Machine-learning estimates, not calculations

According to estimated r2SCAN+rVV10, P4/mmm MnAl(001) on Pnma Sb2Se3(100) (remark: this method failed a lab check: work of separation) has a work per unit area to separate the interface into two free surfaces of 1.97 J m-2.
At the estimated r2SCAN+rVV10 level, a film of hexagonal Ru(10-11) on cubic K(110) shows a work per unit area to separate the interface into two free surfaces of 1.28 J m-2.
According to estimated r2SCAN+rVV10, P63/mmc LiO(0001) on Pnma SrCO3(001) has a work per unit area to separate the interface into two free surfaces of 1.53 J m-2.
According to estimated r2SCAN+rVV10, a film of tetragonal Ni3P(100) on cubic Li(110) has a work per unit area to separate the interface into two free surfaces of 2.42 J m-2.